Values estimated by a neural network (not first-principles results):

Hf2Lu3N5 in No. 166 by ML-r2SCAN -> electron-phonon resistivity at 300 K 15.7 μΩ cm
AgAsTeS in No. 62, temperature: 300 by ML-r2SCAN+rVV10 -> average lattice thermal conductivity κL at 300 K without isotope scattering (Boltzmann transport equation, r2SCAN) 0.55 W/m-K
PbIr/alumina by ML-r2SCAN (remark: a learned potential made the glass; this method failed a lab check) -> effective work function of the metal on the dielectric 4.11 eV
Bi2SrO4 in No. 15 by ML-r2SCAN+U -> hole effective mass 4.3 mₑ
amorphous 35.3Y2O3·49.6SiO2·15Ta2O5 by ML-r2SCAN (remark: a learned potential made the glass) -> ΔEf -3.35 eV/atom
PbIn2O5 in R-3c by ML-HSE06, on the structure from r2SCANh -> high-frequency dielectric constant (HSE06) 4.71
lead (110) contact to 1L zirconium trisulfide by ML-r2SCAN+rVV10 with HSE06 band edges (remark: this method failed a lab check) -> n-type Schottky barrier 0.06 eV
Ti3Ag/zirconia, with 7 interfacial O atoms per nm² by ML-r2SCAN (remark: a learned potential made the glass) -> W_sep (unrelaxed) 3.70 J m-2